# Predictions of a model fitted to DFT for real and hypothetical materials (not calculations)

compound; space group; functional; least unscreened plasma energy over polarisations [eV]
intermetallic HfNiZn₂; Cmcm, no. 63; ML-DFT (r2SCAN); 3.74
La3RuCa; P63/mmc; ML-DFT (r2SCAN); 2.32
intermetallic Ca₃Pt; Cmcm, no. 63; ML-r²SCAN+rVV10; 2.44
SrZrZn; I4/mmm; ML-DFT (r2SCAN); 1.11